ML-r²SCAN with HSE06 band edges gives VSb2 on F-terminated diamond(001) (remark: this method failed a lab check) an electron barrier height of 1.38 eV.
ML-r2SCAN gives SrNiGeSi$_2$ (I4mm) a formation energy per atom of -0.45 eV/atom.